Surrogate-model predictions

Calculations on a Ce(111) coating on CaCO3(10−14) (calcite type) with ML-estimated r2SCAN+rVV10 (remark: this method failed a lab check: a work of adhesion's change between two substrates) yield a work of separation of 0.93 J/m².
With ML-estimated r2SCAN+rVV10, we obtain for InP(110) (F-43m) covered by Cd(10-10) (P63/mmc) (remark: this method failed a lab check: work of separation) a work of separation of 0.82 J/m².
Calculations on Ta(111) (Im-3m) covered by Ti2AlN(0001) (P63/mmc) with ML-estimated r2SCAN+rVV10 yield a work of separation of 4.17 J/m².
With ML-estimated r2SCAN+rVV10, we obtain for SrTiO3(110) (Pm-3m) covered by BaMoO3(110) (Pm-3m) (remark: this method failed a lab check: work of separation) a work of separation of 3.27 J/m².
Calculations on OsAs2(010) (Pnnm) covered by Mo(110) (Im-3m) with ML-estimated r2SCAN+rVV10 (remark: this method failed a lab check: work of separation) yield a work of separation of 3.51 J/m².
With ML-estimated r2SCAN+rVV10, we obtain for Pm-3m ZrRu(111) on Pm-3m LaCd(110) a work of separation of 3.3 J/m².
With ML-estimated r2SCAN+rVV10, we obtain for Si2N2O(100) (Cmc21) covered by MoP(0001) (P-6m2) (remark: this method failed a lab check: work of separation) a work of separation of 3.21 J/m².
With ML-estimated r2SCAN+rVV10, we obtain for NbPd3(001) (I4/mmm) covered by Li(110) (Im-3m) a work of separation of 2.62 J/m².
With ML-estimated r2SCAN+rVV10, we obtain for BP(110) (F-43m) covered by FePt(101) (P4/mmm) (remark: this method failed a lab check: work of separation) a work of separation of 2.89 J/m².
Calculations on Nb5Te4(110) (I4/m) covered by V2C(110) (Pbcn) with ML-estimated r2SCAN+rVV10 yield a work of separation of 2.37 J/m².
With ML-estimated r2SCAN+rVV10, we obtain for CrSi2(10-10) (P6222) covered by MgO(100) (Fm-3m) a work of separation of 1.03 J/m².
Calculations on Pb2ZrTiO6(110) (I4mm) [perovskite (100)] covered by NbN(10-12) (P-6m2) with ML-estimated r2SCAN+rVV10 (remark: this method failed a lab check: work of separation) yield a work of separation of 3.25 J/m².
Calculations on P63/mmc Hf2S(0001) on Fddd TiSi2(111) with ML-estimated r2SCAN+rVV10 yield a work of separation of 3.78 J/m².
With ML-estimated r2SCAN+rVV10, we obtain for KErTe2(10-11) (R-3m) covered by TbTe(100) (Fm-3m) (remark: this method failed a lab check: work of separation) a work of separation of 0.46 J/m².
Calculations on InOF(101) (Fddd) covered by MoP(10-11) (P-6m2) with ML-estimated r2SCAN+rVV10 (remark: this method failed a lab check: work of separation) yield a work of separation of 1.63 J/m².
With ML-estimated r2SCAN+rVV10, we obtain for Ge2As2Te5(0001) (P-3m1) covered by CaZn2P2(0001) (P-3m1) a work of separation of 0.53 J/m².
Calculations on WSi2(101) (I4/mmm) covered by Ta2N(11-2-1) (P-31m) with ML-estimated r2SCAN+rVV10 yield a work of separation of 3.56 J/m².
Calculations on LaInO3(110) (Pnma) covered by YB6(111) (Pm-3m) with ML-estimated r2SCAN+rVV10 (remark: this method failed a lab check: work of separation) yield a work of separation of 1.95 J/m².
Calculations on SnO2(110) (P42/mnm) covered by Nb3S4(10-10) (P63/m) with ML-estimated r2SCAN+rVV10 (remark: this method failed a lab check: work of separation) yield a work of separation of 1.59 J/m².
Calculations on WSi2(001) (I4/mmm) covered by RhSi(110) (P213) with ML-estimated r2SCAN+rVV10 yield a work of separation of 3.01 J/m².
Calculations on Pm-3m FeRh(111) on Fd-3m LaNi2(100) with ML-estimated r2SCAN+rVV10 yield a work of separation of 3.38 J/m².
With ML-estimated r2SCAN+rVV10, we obtain for Si2N2O(110) (Cmc21) covered by Ni(110) (Fm-3m) (remark: this method failed a lab check: work of separation) a work of separation of 2.16 J/m².
With ML-estimated r2SCAN+rVV10, we obtain for TaON(100) (P21/c) covered by AlPO4(10-10) (P3121) a work of separation of 1.43 J/m².
With ML-estimated r2SCAN+rVV10, we obtain for Nb3B4(001) (Immm) covered by NbN(10-10) (P-6m2) a work of separation of 3.72 J/m².
With ML-estimated r2SCAN+rVV10, we obtain for Fd-3m LuRh2(110) on R-3m NiCl2(0001) (remark: this method failed a lab check: work of separation) a work of separation of 0.61 J/m².
Calculations on Zr2N2S(0001) (P63/mmc) covered by Rb2PtS2(011) (Immm) with ML-estimated r2SCAN+rVV10 yield a work of separation of 0.5 J/m².
Calculations on Pm-3m Cu3Au(100) on Pm-3m Mg3NF3(100) with ML-estimated r2SCAN+rVV10 (remark: this method failed a lab check: work of separation) yield a work of separation of 1.31 J/m².
Calculations on Fm-3m Ir(110) on F-43m CuBr(100) with ML-estimated r2SCAN+rVV10 (remark: this method failed a lab check: work of separation) yield a work of separation of 1.91 J/m².
Calculations on Zn(0001) (P63/mmc) covered by CuAl2(110) (I4/mcm) with ML-estimated r2SCAN+rVV10 yield a work of separation of 1.61 J/m².
With ML-estimated r2SCAN+rVV10, we obtain for VRh3(111) (Pm-3m) covered by Hf(0001) (P63/mmc) a work of separation of 5.31 J/m².
With ML-estimated r2SCAN+rVV10, we obtain for Fm-3m TiN(100) on I4/m Nb21S8(110) a work of separation of 2.63 J/m².
Calculations on Al(111) (Fm-3m) covered by Ni3P(101) (I-4) with ML-estimated r2SCAN+rVV10 yield a work of separation of 3.27 J/m².